Machine-learning estimates, not calculations

Task: estimate the surrogate r2SCAN+rVV10 result for a tetragonal Na₄OI₂(001)/orthorhombic PdP₂O₆(010) stack.
Answer: work of separation 0.32 J/m²

Q: What does surrogate r2SCAN+rVV10 give for a rhombohedral Y₂C(0001)/rhombohedral BaSnF₆(112̄0) stack (remark: this method failed a lab check: work of separation)?
A: The work of separation is 4.06 J/m².